At the ML-r²SCAN level, the Ni₃Sb/InAlAs₂(110) interface shows a specific interface energy γi of 0.68 J/m2. At the ML-r²SCAN level, the barium/Ga₂AsSb(110) interface shows a specific interface energy γi of -2.12 J/m2.